Learned estimates of DFT results for real and hypothetical materials

SrTcAgPd3 intermetallic (I4/mmm) was studied in ML-HSE06 hybrid DFT, where its estimated energy band gap equals 0.0 eV.

Pnma NiSi(111) on Cmce Ba2PdF6(100) was studied in ML-r2SCAN+rVV10 with HSE06 band edges (remark: this method failed a lab check), where its electron Schottky barrier equals 1.2 eV.

A neutral O vacancy in NaAlSiO4 (P63) (O-rich) was studied in ML-r2SCAN meta-GGA, where its defect formation enthalpy ΔHf equals 6.1 eV.

Within ML-r2SCAN meta-GGA, In2TeO6 (Pnnm) is found to have a conduction-band effective mass of 0.3 m_e.

In0.125Ga0.875As/In0.1875Ga0.8125As on GaAs(001) was studied in ML-HSE06 + spin-orbit coupling (remark: this method failed a lab check), where its conduction band offset ΔEc (positive if lower in In0.125Ga0.875As) equals 0.0 eV.

monolayer antimonene on Zn(0001) was studied in ML-r2SCAN+rVV10, where its energy per unit area to separate the interface into unrelaxed slabs equals 0.5 J/m^2.

YIn/c-BN(110) was studied in ML-r2SCAN meta-GGA, where its interfacial energy equals 2.4 J/m^2.

The dilute limit of P doping in Sn (I41/amd) was studied in ML-r2SCAN meta-GGA, where its heat of solution with respect to the pure elemental solute equals 0.6 eV.

Bi2Te3 monolayer in contact with TiS2 was studied in ML-r2SCAN+rVV10, where its energy per unit area to separate the interface into unrelaxed slabs equals 0.3 J/m^2.

Ag2MgZn3Ga2S8 (P1) was studied in ML-r2SCAN+rVV10, where its isotope-pure κph at T = 300 K, averaged over directions (BTE, r2SCAN) equals 3.1 W/(m·K).

The Ta–V exchange defect in TaVMn2 intermetallic (P4/mmm) (charge: 0) was studied in ML-r2SCAN meta-GGA, where its formation energy of a pair of neighbouring anti-site defects equals 0.2 eV.

The (110) face of SrAg4Bi intermetallic (F-43m) was studied in ML-RPBE, where its E_ads of NH (RPBE) equals 0.8 eV.

Within ML-r2SCAN meta-GGA, Hf3Al6Ga3F37 (C2/c) is found to have a mh of 16 m_e.

Within ML-r2SCAN meta-GGA, Y2HfMg4GeO11 (P21/c) (at 300 K) is found to have an isotope-pure lattice thermal conductivity (LTC) of 4 W/(m·K).

Within an ML model of a dielectric-dependent hybrid + spin-orbit coupling, the junction between KNb0.5Sb0.5O3 and BaTiO3, pseudomorphic on KNbO3(001) (remark: this method failed a lab check) is found to have a conduction band offset ΔEc (positive if lower in KNb0.5Sb0.5O3) of -0.7 eV.

BaAuSF (Cmme) was studied in ML-r2SCAN meta-GGA, where its conduction-band effective mass equals 0.5 m_e.

Within ML-DFT (PBEsol), Mg2Ta8ZnBC6(100) surface (I-4) is found to have a work function of 4.0 eV.

Within an ML model of the study of adsorption in HSE06+D4 (starting from r2SCAN's structures), the (010) surface of SrTaTiIn2O8 (P-1) is found to have a sulfur adsorption energy E_ads at the HSE06-D4 level of -0.9 eV.

the tin niobium selenide SnNb5Se8 (C2/m) was studied in ML-HSE06 hybrid DFT, where its estimated energy band gap equals 0.0 eV.

Within ML-r2SCAN+rVV10 with HSE06 band edges, Cs2PtC2(10-10) covered by Pt(110) (remark: this method failed a lab check) is found to have an electron Schottky barrier of 1.1 eV.

Within ML-r2SCAN+rVV10, Y2Cu3As4 (I4/mmm) is found to have a formation enthalpy of -0.8 eV atom⁻¹.

an AlTa electrode on a-HfO2 was studied in ML-r2SCAN meta-GGA (remark: a learned potential made the glass), where its work per unit area to separate the interface without relaxation equals 2.2 J/m^2.

Sr2In2Ge8Rh4S15 (Pbca) was studied in ML-HSE06 hybrid DFT, where its estimated energy band gap equals 1.9 eV.

Within ML-r2SCAN+rVV10, the LuS(100)/BaMoO3(100) interface, lattice match 3 (remark: this method failed a lab check) is found to have a work of separation W_sep of 2.2 J/m^2.